Approximate values from a learned model for possibly hypothetical materials (not first-principles results).

Formula	Functional	Remark	Density [g/cm³]
amorphous Zn70As20Al10 oxide	ML-r2SCAN+rVV10	a learned potential made the glass	5.03
amorphous Si$_{0.65}$Zn$_{0.27}$Ba$_{0.08}$O$_{1.65}$	ML-r2SCAN+rVV10	a learned potential made the glass	3.18
amorphous B$_{22}$Co$_{47}$In$_{22}$P$_{9}$	ML-DFT (r2SCAN)	a learned potential made the glass	7.70
amorphous Pb$_{32}$S$_{52}$Te$_{16}$	ML-r2SCAN+rVV10	a learned potential made the glass	5.74
amorphous Nb$_{51}$Zr$_{49}$	ML-DFT (r2SCAN)	a learned potential made the glass	7.37
amorphous Ta76Al10Ti9Nb5 oxide	ML-r2SCAN+rVV10	a learned potential made the glass	6.77
amorphous Ga40Te60	ML-r2SCAN+rVV10	a learned potential made the glass	5.36
amorphous Cu88Y10Nb2 oxide	ML-r2SCAN+rVV10	a learned potential made the glass	5.65
amorphous Si$_{0.42}$Y$_{0.39}$Al$_{0.19}$O$_{x}$N$_{y}$ (N/(N+O) = 0.86)	ML-r2SCAN+rVV10	a learned potential made the glass	4.05
amorphous In50Zn39Al11 oxide	ML-r2SCAN+rVV10	a learned potential made the glass	6.08
amorphous Ti$_{0.69}$Zr$_{0.18}$Ta$_{0.13}$O$_{2.065}$	ML-r2SCAN+rVV10	a learned potential made the glass	4.91
amorphous In$_{29}$S$_{33}$Sb$_{38}$	ML-r2SCAN+rVV10	a learned potential made the glass	5.42
amorphous Hf$_{0.52}$Nb$_{0.39}$Ga$_{0.09}$O$_{2.15}$	ML-r2SCAN+rVV10	a learned potential made the glass	6.92
amorphous Ta$_{0.89}$Sn$_{0.06}$B$_{0.05}$O$_{2.42}$	ML-r2SCAN+rVV10	a learned potential made the glass	7.24
amorphous Hf$_{0.47}$Zr$_{0.3}$Ba$_{0.12}$Al$_{0.11}$O$_{x}$N$_{y}$ (N/(N+O) = 0.28)	ML-r2SCAN+rVV10	a learned potential made the glass	7.22
amorphous Ge$_{23}$S$_{14}$Se$_{63}$	ML-r2SCAN+rVV10	a learned potential made the glass	3.86